| crystal | space group | functional | D_calc [g cm⁻³] |
|---|---|---|---|
| Sc₃Ga₅Cu₅Ni₆ | Pmma | ML-r2SCAN | 7.53 |
| MgSnSO6 | P1 | ML-r2SCAN | 4.48 |
| MgBe25Te26 | P3 | ML-r2SCAN | 4.95 |
| Mn15H13Br2ClN2O3 | P-1 | ML-r2SCAN+rVV10 | 4.00 |
| TiTaRhAu | P4mm | ML-r2SCAN | 13.5 |
| Ce₁₃Mg₃ | Amm2 | ML-r2SCAN | 6.71 |
| NiRuCuSi | F4̄3m | ML-r2SCAN | 8.99 |
| Au2MnPd3Sb4 | P-4m2 | ML-r2SCAN | 10.1 |
| Ba₂CuAl₄ | I4 | ML-r2SCAN | 4.00 |
| Ni₂Sb₂Se₅ | P3̄m1 | ML-r2SCAN+rVV10 | 6.40 |
| K₁₆Cu₈OsO₄(AsO₄)₇ | P1 | ML-r2SCANh | 3.76 |
| TaMo2VS8 | Cmcm | ML-HSE06+D3 | 5.40 |
| RaPbTi₂O₆ | Pmm2 | ML-HSE06 | 7.74 |
| Co₂GaAs | R3m | ML-r2SCAN | 8.02 |
| Sc₅Hf₂P₇ | P3̄1m | ML-PBEsol | 5.16 |
| CaBi2Te4 | P-42m | ML-r2SCAN+rVV10 | 6.46 |
| potassium selenide (K₂Se) | Pnma | ML-r2SCAN+rVV10 | 2.59 |
| NbSi₄Pt₈Au | Pmma | ML-r2SCAN | 15.2 |
| Al₃₉Pd₂₈Ru₁₃ | Pm | ML-r2SCAN | 7.86 |
| CaSc12InSi21Sn | P-31m | ML-r2SCAN | 3.55 |
| Ca2Mg6Si24PdPt4Au3 | Amm2 | ML-r2SCAN | 5.49 |
| Li₄CrMo₅ | P4/mmm | ML-r2SCAN | 5.94 |
| HfMoGa₂ | P2₁/m | ML-r2SCAN | 10.4 |
| Sr₂MoO₅ | P1 | ML-r2SCAN+U | 4.40 |
| Tb3GaS6 | Cmc21 | ML-r2SCAN | 5.34 |
| C₁₁H₂₃N₃OSe₂ | P1̄ | ML-r2SCAN+rVV10 | 1.74 |
| Ag₁₁Mg₁₁Fe₃CrO₃F₃₉ | R3 | ML-r2SCAN | 4.96 |
| CuIrTeO₆ | P3̄1c | ML-r2SCAN | 7.81 |
| Mg₅NbCo₆ | Immm | ML-r2SCAN | 5.56 |
| HgIn₄As₄Se | R3m | ML-HSE06+D3 | 6.33 |
| Ba₄Sr₆SnSb₁₃ | P4₂/nmc | ML-r2SCAN+rVV10 | 5.44 |
| La8Ti4Tc3N15 | P2 | ML-r2SCAN | 7.00 |